Q: What does ML-r²SCAN with HSE06 band edges give for a V(Zn) center in BaZnAsBr (P4/nmm) (remark: further charges may be stable)?
A: The transition level above valence band (0/-1) is 0.14 eV.

Task: estimate the ML-HSE06 result for a Snᵢ center in SnTe₃O₈ (Ia-3) (remark: further charges may be stable).
Answer: transition level above valence band (0/-1) 3.42 eV

Q: What does ML-HSE06 give for Co on Zr's site in Pb5ZrTi4O15 (Cmm2) (remark: further charges may be stable)?
A: The transition level above valence band (0/-1) is 0.18 eV.

Task: estimate the ML-HSE06 result for a V(P) center in ZnSnP₂ (I-42d) (remark: further charges may be stable).
Answer: transition level above valence band (0/-1) 0.97 eV